## CuPtGe2O7 (No. 12)
ML-r2SCAN+U results
mean electron effective mass: 7.0 electron masses

## Ca3Ge (No. 223), germanium–calcium anti-site defect pair, charge: 0
ML-DFT (r2SCAN) results
energy to exchange two nearby atoms: 3.03 eV

## V4Pd11 (No. 191)
ML-DFT (r2SCAN) results
shear modulus: 74 GPa

## amorphous Mo-N-Zr-Ti (38 at.% N, 13 at.% Zr and 7 at.% Ti, balance Mo)
ML-DFT (r2SCAN) results
remark: a learned potential made the glass
formation energy: -0.63 eV/atom

## amorphous Te-Al-Si (10 at.% Al and 9 at.% Si, balance Te)
ML-r2SCAN+rVV10 results
remark: a learned potential made the glass
Young's modulus: 19.3 GPa

## BaZnOSe (No. 156)
ML-DFT (r2SCAN) results
formation energy: -1.94 eV per atom

## amorphous Hf62Ti21Al17 oxide
ML-r2SCAN+rVV10 results
remark: a learned potential made the glass
Young's modulus: 147 GPa

## AlGaN2(10-10) with a LaS overlayer
ML-DFT (r2SCAN) results
interface energy: 1.02 J/m²

## LiMnPO4 (No. 9)
ML-hybrid DFT (HSE06) results
electronic permittivity: 2.67

## Cs2Rb2Mg3Cd3Cl16 (No. 12)
ML-r2SCAN+rVV10 results
mean electron effective mass: 0.50 electron masses

## MgAs4 (P41212), Fe on As's site
ML-DD-RSH-CAM results
remark: further charges may be stable
transition level above valence band (+1/0): 0.05 eV

## amorphous Si40Al32B28 oxide
ML-r2SCAN+rVV10 results
remark: a learned potential made the glass
Young's modulus: 64 GPa

## CsLi2Tl2BF8 (P-3m1)
ML-DFT (r2SCAN) results
electronic permittivity: 2.50

## NbNi3 on In2AsP(110)
ML-DFT (r2SCAN) results
interface energy: 0.70 J/m²

## MnCrPd6 (No. 123)
ML-DFT (r2SCAN) results
shear modulus: 59 GPa

## Cs6As2TeBa3S4(111) surface (No. 11)
ML-DFT (r2SCAN) results
surface energy: 0.24 J/m²

## amorphous aluminum titanium tantalum oxide (Al0.46Ti0.4Ta0.14O1.84)
ML-r2SCAN with HSE06's shift results
remark: a learned potential made the glass; this method failed a lab check
predicted Tauc gap: 4.26 eV

## RbHg2I5 (No. 11)
ML-DFT (r2SCAN) results
electronic permittivity by r2SCAN: 4.75

## NaSn2Sb2 (No. 160)
ML-r2SCAN+rVV10 results
formation energy: -0.18 eV per atom

## junction between Ga0.5In0.5As and In0.1875Al0.75Ga0.0625As0.6875Sb0.3125, pseudomorphic on GaAs(001)
ML-HSE06+SOC results
remark: this method failed a lab check
electron barrier from the first layer into the second: 0.51 eV

## Sr2Pt4P3 (No. 119)
ML-DFT (r2SCAN) results
plasma frequency: 3.00 eV

## Zr3Au on AlN(10-10)
ML-r2SCAN with HSE06 band edges results
remark: this method failed a lab check
electron barrier: 2.43 eV

## Ba(110)/WO3(001) interface
ML-r2SCAN+rVV10 with HSE06 band edges results
electron barrier: 0.00 eV

## amorphous Hf25.6P8.9Al2.6O34N28.9
ML-DFT (r2SCAN) results
remark: a learned potential made the glass
static dielectric constant: 18.2